Read every value below as a machine-learned estimate of what the stated method would give, not as a calculation or measurement. Some random noise has been added.

Q: What is the ML-estimated HSE06 interstitial trapping energy for an extra H atom between lattice sites trapped by a vacancy decorated with two C on adjacent substitutional sites in germanium (remark: all defects neutral)? A: 2.96 eV.
The interface segregation energy for the Zn_i defect at the buried interface of amorphous Ho2Si2O7-covered Si(001) (remark: an idealized interface; a learned potential made the glass), according to ML-estimated r2SCAN, is about -3.3 eV.
In the ML-estimated r2SCAN+rVV10 description of the RuAl(110)-on-VC(110) (rock salt structure) interface carrying F at 12.4 atoms per nm² (remark: this method has passed no lab check, and failed one on pairs that react), the relaxed interfacial work of separation is 2.1 J/m2.
The ML-estimated r2SCAN functional places the relaxed work of separation (cost per unit area of detaching the film, with the impurity on the more favourable face) for the Cd(0001)/B-ended AlB2(0001) (aluminium diboride structure) stack with 11.0 atoms of S per square nanometre between the layers (remark: not checked against measurements) at 0.13 J/m2.
The value we adopt for the ML-estimated HSE06 defect binding energy (pair and separate parts all uncharged, positive means bound) of Nb at a site normally held by Hf with the P-on-Hf substitution as its nearest neighbour in HfO2 (P21/c) is 1.6 eV.
In this work, the segregation energy (dopant energy at the best interface site minus that inside the semiconductor) for substitutional Ge on the Si site at the interface between Zr2Ag and Si(001) (remark: an idealized interface) at the ML-estimated r2SCAN level is -0.30 eV.
We consider the Pt interstitial trapped by a monovacancy with three Mg substituted in its first shell in Si (Fd-3m) (remark: all defects neutral), for which the ML-estimated HSE06 interstitial trapping energy is 2.84 eV.
For an interstitial Sc atom at the plane of contact between PtSn2 and Si(001) (remark: an idealized interface), we find the ML-estimated r2SCAN segregation energy (energy change on moving the dopant from inside the semiconductor to its most stable interface site) to be about -2.6 eV.
With ML-estimated HSE06, the neutral-pair binding energy (positive when the pair is more stable than its separate neutral parts) for bulk hexagonal BN with Zn occupying one B site sitting right next to the Cl interstitial is 1.7 eV.
In the ML-estimated HSE06 description of a cluster of four N substituted next to a vacancy in Ge, the vacancy-dopant cluster binding energy (amount by which the neutral cluster lies below all its isolated neutral parts) is 7.8 eV.
[ML-estimated HSE06] The pair dissociation energy (energy needed to split the neutral pair into isolated neutral defects) for the 1NN complex of one Cd atom in place of a host Ge atom with C substituting for Ge in germanium is 0.7 eV.
For Sb substituting for Si placed at the Sn (white tin)-on-SiGe(110) interface (remark: an idealized interface), ML-estimated r2SCAN gives the interfacial segregation energy (energy at the preferred interface site, taking the semiconductor interior as zero) as about -0.89 eV.
At the ML-estimated r2SCAN level, the segregation energy (final minus initial energy as the dopant leaves the semiconductor interior for the best interface site) for one Cl atom in an interstitial position at the boundary between Si(001) and a film of BaGe6 (remark: an idealized interface) is -4.53 eV.
When a single Zn interstitial directly beside the Pt_i defect in SiGe, ordered as zinc blende (the real alloy is random) is treated with ML-estimated HSE06, the neutral binding energy (referenced to the two isolated neutral defects, positive if pairing is favoured) is 0.6 eV.
For Ga on a host lattice site at the Os/Si(110) interface (remark: an idealized interface), ML-estimated r2SCAN gives the energy of segregation (dopant at the optimal interface site minus dopant in the semiconductor) as about -0.7 eV.
The neutral-state binding energy for a complex of substitutional Cd and Ta on a host lattice site at nearest-neighbour separation in silicon, according to ML-estimated HSE06, is 1.2 eV.
If you need the neutral-pair binding energy (positive when the pair is more stable than its separate neutral parts) for Si (Fd-3m) with the Li_i defect sitting right next to an extra Sc atom between lattice sites, ML-estimated HSE06 gives about 0.8 eV.
